# Output of a DFT surrogate

compound	functional	remark	result
Fm-3m Rb2O(110) on Pm-3m BaZrO3(110)	ML-r²SCAN+rVV10	this method failed a lab check	work of separation 1.1 J/m²
PbTi0.25Ge0.75O3/BiScO3 (substrate: KTa0.75Sb0.25O3(001))	an ML model of a dielectric-dependent hybrid+SOC	this method failed a lab check	electron barrier from the first layer into the second 1.0 eV